Estimates, from a fitted model

# ML-estimated elastic modulus [GPa]; ML-estimated bulk modulus K [GPa]
orthorhombic Ag2Se0.97S0.03 (P212121): 37, 68
TaPt: 320, 260
HfNbZrMnVC5: 390, 250
TaPCr2S8: 57, 34
Hg0.2Cd0.8O: 100, 140
Yb2Er2Lu2Ge6O21: 170, 150
Pt3Sn4: 110, 120
NiSbSr: 74, 58
Sc3Co11Sb18P3: 170, 110
Zr0.61Y0.39O1.9: 230, 160
Sc0.9365Ho0.0095Fe3.934Al8: 200, 130
Ti6GaSiC4: 310, 170
Ag2S0.92Se0.08 (P21/c): 27, 59
Er3Ag4Ge4: 130, 90
Rb2S0.15Se0.85O4: 29, 26
V0.85Ta0.15: 110, 160
Pd3Cu2Pt: 150, 190
H3InCN: 22, 15
HoTlS2: 69, 49
Mo7Fe6: 270, 250
Ba3AlC3N3: 48, 50
cubic CrRuW (Fm-3m): 280, 280
tetragonal Cr2SbPS8 (P42/mnm): 51, 32
Zr2Nb8Cr2InS17: 130, 100